Estimated by a model fitted to DFT

When Co interstitial in the 0 charge state in SnO (tetragonal) is calculated with estimated r2SCAN, the activation energy for migration is 0.47 eV.

We ran surrogate r2SCAN on diffusing As interstitials with charge +3 in Sc2O3 (bixbyite) and found that its hopping barrier for long-range diffusion is 1.98 eV.

We ran ML-predicted r2SCAN on Ta atom at an interstitial site with charge 0 in WS2 [P63/mmc] (bulk 2H) and found that its migration barrier is 1.43 eV.

When C-site W with an adjacent C vacancy in charge state +2 in C [Fd-3m] (diamond-cubic) is calculated with estimated r2SCAN, the energy barrier for diffusion (excluding formation) is 8.79 eV.

We ran estimated r2SCAN on Se interstitial in the +1 charge state in silicon and found that its migration barrier is 1.22 eV.

We ran ML-HSE06 on Br on the O site paired with a O vacancy, q = +3 in SnO2 [P42/mnm] (rutile) and found that its migration barrier is 2.31 eV.

When the Nb_Ga-V_Ga pair [-1] in GaN (wurtzite) is calculated with estimated r2SCAN, the activation energy for migration is 2.66 eV.

When Ge migration by the vacancy mechanism in NiSi [Pnma] (orthorhombic, on Ni's site, paired with a vacancy of Ni) is calculated with ML-r2SCAN, the kinetic barrier to long-range diffusion is 2.37 eV.

When substitutional O on the Si sublattice diffusing with a Si vacancy in TiSi2 (C54) is calculated with ML-estimated r2SCAN, the migration barrier is 1.2 eV.

We ran surrogate r2SCAN on C migration by the vacancy mechanism in ZnTe [F-43m] (zinc-blende, on Te's site, paired with a vacancy of Te, charge -1) and found that its rate-limiting migration barrier is 2.03 eV.

We ran ML-r2SCAN on Ta_int(+3) in LaAlO3 [R-3c] (rhombohedral) and found that its rate-limiting migration barrier is 2.05 eV.

When Mg migration by the vacancy mechanism in ZrN [Fm-3m] (rock-salt, on Zr's site, paired with a vacancy of Zr) is calculated with surrogate r2SCAN, the migration barrier is 3.76 eV.

We ran ML-predicted HSE06 on O_int [0] in GaAs (zinc-blende) and found that its rate-limiting migration barrier is 2.06 eV.

We ran surrogate r2SCAN on interstitial Sn carrying total charge 0 in garnet Y3Al5O12 and found that its migration energy is 0.7 eV.

We ran estimated r2SCAN on the Be interstitial in the +2 charge state in tetragonal ZrO2 and found that its kinetic barrier to long-range diffusion is 1.16 eV.

We ran surrogate r2SCAN on Ge-site Pd with an adjacent Ge vacancy in the +2 charge state in Ge (diamond-cubic) and found that its activation energy for migration is 1.07 eV.

When Cr migration by the interstitial mechanism in BAs [F-43m] (zinc-blende, charge +1) is calculated with ML-estimated HSE06, the migration barrier is 2.05 eV.

We ran ML-HSE06 on vacancy-mediated Zr diffusion in ZnSe [F-43m] (zinc-blende, on Zn's site, paired with a vacancy of Zn, charge -2) and found that its migration barrier is 1.7 eV.

We ran estimated r2SCAN on interstitially diffusing F in TiC [Fm-3m] (rock-salt) and found that its kinetic barrier to long-range diffusion is 2.72 eV.

When W substituting In and migrating via a In vacancy in charge state -2 in zinc-blende InP is calculated with ML-estimated r2SCAN, the kinetic barrier to long-range diffusion is 2.15 eV.

When Br on interstitial sites in the +1 charge state in LiTaO3 [R3c] (rhombohedral) is calculated with ML-estimated r2SCAN, the long-range migration barrier is 1.15 eV.

We ran ML-estimated r2SCAN on the Zn interstitial, q = 0 in Si3N4 [P63/m] (β-phase) and found that its migration barrier is 0.1 eV.

When C hopping via vacancies in ZrSiO4 [I41/amd] (zircon-type, on O's site, paired with a vacancy of O, charge -2) is calculated with ML-r2SCAN, the kinetic barrier to long-range diffusion is 3.9 eV.

When interstitial In [+1] in wurtzite ZnO is calculated with estimated r2SCAN, the migration enthalpy is 0.77 eV.

We ran ML-predicted r2SCAN on Cr migration by the vacancy mechanism in CoSi2 [Fm-3m] (fluorite-type, on Si's site, paired with a vacancy of Si) and found that its migration energy is 1.85 eV.

When migration of interstitial carbon in Si2N2O [Cmc21] (orthorhombic, charge 0) is calculated with estimated r2SCAN, the long-range migration barrier is 2.09 eV.

We ran ML-r2SCAN on Hf migration by the interstitial mechanism in InGaAs2 [P-4m2] (ordered zinc-blende, charge +2) and found that its migration barrier is 1.29 eV.

We ran ML-r2SCAN on interstitial Ge diffusion in ZnS [F-43m] (zinc-blende, charge 0) and found that its migration barrier is 0.73 eV.

We ran ML-HSE06 on Ge interstitial with charge 0 in TiO2 [P42/mnm] (rutile) and found that its long-range migration barrier is 0.88 eV.

We ran estimated HSE06 on Fe_C–V_C pair in charge state +2 in 4H-SiC and found that its migration barrier is 5.5 eV.

We ran ML-estimated r2SCAN on vacancy-assisted Y on Be sites (with V_Be) in the -1 charge state in wurtzite BeO and found that its activation energy for migration is 2.47 eV.

We ran ML-r2SCAN on migration of interstitial Be in AlN [P63mc] (wurtzite, charge 0) and found that its long-range migration barrier is 1.46 eV.